These calculated values have been blurred a little, so none is exact.

Here the migration barrier (in all three dimensions) for Mg_i migration in zinc-blende BN (F-43m, 2+ charge state) is given by approximate HSE as 1.13 eV.
According to approximate r²SCAN, the solute-vacancy binding energy (positive if they attract) for vacancy-mediated Mn diffusion on the Al sublattice in fcc Al (Fm-3m) equals about 0.01 eV.
With approximate HSE06+SOC, the hole barrier from the first layer into the second for In0.625Ga0.375As0.6875P0.3125/In0.5Al0.5As on InP(001) is 0.23 eV.
The predicted transition level below conduction band (+7/+5) for the Ge_In-C_O complex in bixbyite In2O3 (remark: the host may rearrange around C_O–Ge_In(+7); C_O–Ge_In(+7) may not be converged; the host may rearrange around C_O–Ge_In(+5); C_O–Ge_In(+5) may not be converged), using approximate HSE, is about 1.7 eV.
System: the H_i-V_As complex in zinc-blende GaAs (remark: v_As–H_i can rearrange into a lower defect; v_As can rearrange into a lower defect); functional: approximate r²SCAN; binding energy (positive if they attract) (v_As(+1) + H_i(+1) → v_As–H_i(+2)): 1.32 eV.
The approximate r²SCAN+rVV10 with HSE06 band edges number for the conduction offset (film less substrate) of the SiSe2(100)/Bi2Te3(0001) interface is about 1.20 eV.
The short answer is that the approximate r²SCAN transition level above valence band (+2/0) for Sn on Ga's site next to a vacancy of As in zinc-blende GaAs (F-43m) (remark: Sn_Ga–v_As can rearrange into a lower defect) is 0.41 eV.
